{"formula": "film of Pnma dinickel germanide (001) on P6/mmm LaZn5(10-10)", "xc": "ML-r2SCAN+rVV10", "remark": "this method failed a lab check", "work of interfacial separation [J m-2]": 3.31}
{"formula": "film of Fm-3m nickel disilicide (110) on P63/mmc Nb4AlC3(0001)", "xc": "ML-r2SCAN+rVV10", "remark": "this method failed a lab check", "work of interfacial separation [J m-2]": 4.04}